1. amorphous Co82Fe13B5: ML-r2SCAN (remark: a learned potential made the glass; the modulus is about 15% above a fully relaxed glass's) elastic modulus (E) 156 GPa
2. PdNiIn$_2$O$_6$ (space group C2/m, No. 12): ML-r²SCAN+U effective mass of holes 2.46 m0
3. Bi$_3$BTe$_6$ (space group P2$_1$/m, No. 11), Bi and B on each other's sites, charge: 0: ML-r²SCAN+rVV10 formation energy of a close antisite pair 1.55 eV
4. Li3FeN2 (space group Pmmn): ML-r2SCAN r2SCAN electronic dielectric constant 6.41